Read every value below as a machine-learned estimate of what the stated method would give, not as a calculation or measurement. Some random noise has been added.

The ML-DFT (r2SCAN) functional places the work of separation (relaxed, with the impurity staying on whichever surface gives the lower energy) for the Pb(111)/B-terminated VB₂(0001) boundary decorated with chlorine at 0.57 monolayer coverage (remark: not checked against measurements) at 0.1 J m-2.
For a layer of Ag(111) on a substrate of α-cristobalite-structured SiO₂(101) with 7.3e14 hydrogen atoms per square centimetre sandwiched between them (remark: not checked against measurements), ML-DFT (r2SCAN) gives the work of adhesion (energy per area to part the interface into relaxed surfaces, leaving the impurity where the energy is lower) as about 0.05 J m-2.
The ML-DFT (r2SCAN) number for the segregation energy (negative when the best interface site is more stable than a site inside the semiconductor) of boron on the Ge sublattice located at the Ge(111)/Mo₃Si boundary (remark: an idealized interface) is about -0.7 eV.
We consider the Te–P complex (Te_O–P_In) in InGaZnO₄ (IGZO) (P2/m, #10, chemically ordered alloy), for which the ML-hybrid DFT (HSE06) binding energy (positive if they attract) (between neutral defects) is 0.78 eV.
Question: For Ru_i-Bi_Cd in cubic cadmium(II) telluride, what is the binding energy (positive if they attract) (between neutral defects) in ML-hybrid DFT (HSE06)? Answer: 1.53 eV.
